According to ML-r2SCAN+U, Ba2FeAs2O6 [C2/m] (remark: without LO-TO splitting) has an ω_max(Γ) of 759 cm^-1.
According to ML-r2SCAN, La2Zn3Cu7Si7 [Pbcn] (remark: without LO-TO splitting) has an ω_max(Γ) of 396 cm^-1.
According to ML-r2SCAN+rVV10, K2SnAs2 [Ibam] (remark: without LO-TO splitting) has an ω_max(Γ) of 233 cm^-1.
According to ML-PBEsol, SrGa3AlThN6 [P1] (remark: without LO-TO splitting) has an ω_max(Γ) of 758 cm^-1.
According to ML-r2SCAN+U, K11MnCo3C2O18 [R-3m] (remark: without LO-TO splitting) has an ω_max(Γ) of 1236 cm^-1.
According to ML-r2SCAN, Rb2AgAlP2 [Cmce] (remark: without LO-TO splitting) has an ω_max(Γ) of 405 cm^-1.
According to ML-PBEsol+U, Y4MgCr3O12 [P-1] (remark: without LO-TO splitting) has an ω_max(Γ) of 683 cm^-1.
According to ML-PBE0, LaZrSbS6 [P312] (remark: without LO-TO splitting) has an ω_max(Γ) of 337 cm^-1.
According to ML-r2SCAN, SrMg2RuH8 [P-3m1] (remark: without LO-TO splitting) has an ω_max(Γ) of 1933 cm^-1.
According to ML-r2SCAN, Ca2NbN3 [P-42m] (remark: without LO-TO splitting) has an ω_max(Γ) of 836 cm^-1.
At the ML-r2SCAN level, GaNb3O9 [C2/c] (remark: without LO-TO splitting) shows an ω_max(Γ) of 990 cm^-1.
According to ML-r2SCAN, BiPoNbO6 [P4_2nm] (remark: without LO-TO splitting) has an ω_max(Γ) of 754 cm^-1.